These calculated values have been blurred a little, so none is exact.

For diffusion of the Si_Ni-Vac_Ni complex in fcc Ni (Fm3̄m, #225), we find the approximate r²SCAN energy of the highest saddle point for an impurity jump to be 0.79 eV.
Approximate HSE06 energy of the highest saddle point for an impurity jump for diffusion of the Be_Al-Vac_Al complex in corundum Al₂O₃ (R3̄c, #167, charge state -4) (remark: The guest and the vacancy have formal charges of one sign, so they may repel, and be kept together only by the definition): about 0.71 eV.
The approximate HSE06 functional places the energy of the highest saddle point for an impurity jump for diffusion of the F_O-Vac_O complex in α-quartz GeO₂ (P3₁21, #152, charge state +3) (remark: The guest and the vacancy have formal charges of one sign, so they may repel, and be kept together only by the definition; In r2SCAN a form with the empty site further from the guest, or the host further rearranged, lies up to 0.2 eV below the lowest compact form) at 2.2 eV.
We consider diffusion of the Cl_Se-Vac_Se complex in bulk 2H-WSe₂ (P6₃/mmc, #194, charge state +1), for which the approximate r²SCAN energy of the highest saddle point for an impurity jump is about 2.40 eV.
The predicted energy of the highest saddle point for an impurity jump for diffusion of the N_O-Vac_O complex in rutile GeO₂ (P4₂/mnm, #136, charge state +1), using approximate HSE06, is about 2.4 eV.
What does approximate HSE06 give for the energy of the highest saddle point for an impurity jump of diffusion of the C_O-Vac_O complex in rock-salt MgO (Fm3̄m, #225, charge state -2)? 5.22 eV.
Using approximate r²SCAN, we find that the energy of the highest saddle point for an impurity jump for diffusion of the Cd_Ca-Vac_Ca complex in fluorite-type CaF₂ (Fm3̄m, #225, charge state -2) is 2.0 eV.
What does approximate r²SCAN give for the energy of the highest saddle point for an impurity jump of Si migration by the vacancy mechanism in ZnSe (F-43m, zinc-blende, on Zn's site, paired with a vacancy of Zn, charge 0)? about 2.5 eV.
Our approximate r²SCAN estimate of the energy of the highest saddle point for an impurity jump for diffusion of the Cu_W-Vac_W complex in bcc W (Im3̄m, #229) is about 0.37 eV.
For diffusion of the N_O-Vac_O complex in β-Ga₂O₃ (C2/m, #12, charge state +1), the approximate HSE06 energy of the highest saddle point for an impurity jump is 2.32 eV.
For Zr migration by the vacancy mechanism in TaC (Fm-3m, rock-salt, on Ta's site, paired with a vacancy of Ta), we find the approximate r²SCAN energy of the highest saddle point for an impurity jump to be 5.23 eV.
The energy of the highest saddle point for an impurity jump that approximate r²SCAN assigns to Mn migration by the vacancy mechanism in Ag (Fm-3m, fcc, on Ag's site, paired with a vacancy of Ag) is 0.45 eV.
For a system consisting of diffusion of the Mg_Hf-Vac_Hf complex in monoclinic HfO₂ (P2₁/c, #14, charge state -6) (remark: The guest and the vacancy have formal charges of one sign, so they may repel, and be kept together only by the definition), the approximate r²SCAN energy of the highest saddle point for an impurity jump is about 2.2 eV.
For Ge migration by the vacancy mechanism in Al (Fm-3m, fcc, on Al's site, paired with a vacancy of Al), approximate r²SCAN gives the energy of the highest saddle point for an impurity jump as 0.76 eV.
[approximate r²SCAN] The energy of the highest saddle point for an impurity jump for Ga migration by the vacancy mechanism in AlAs (F-43m, zinc-blende, on Al's site, paired with a vacancy of Al, charge -3) is 1.9 eV.
The energy of the highest saddle point for an impurity jump for Cl migration by the vacancy mechanism in TiO2 (P42/mnm, rutile, on O's site, paired with a vacancy of O, charge +3), according to approximate HSE06, is 0.59 eV.
Note that the approximate r²SCAN energy of the highest saddle point for an impurity jump for Be migration by the vacancy mechanism in BAs (F-43m, zinc-blende, on B's site, paired with a vacancy of B, charge -4) (remark: The guest and the vacancy have formal charges of one sign, so they may repel, and be kept together only by the definition; In r2SCAN a form with the empty site further from the guest, or the host further rearranged, lies up to 0.3 eV below the lowest compact form; The r2SCAN search in 216 sites also met a path whose top is at only about 3.1 eV) is about 1.92 eV.
As for diffusion of the Te_Si-Vac_Si complex in 4H-SiC (P6₃mc, #186, charge state +1, unpaired electrons: 1), the energy of the highest saddle point for an impurity jump with approximate r²SCAN comes out at about 4.4 eV.
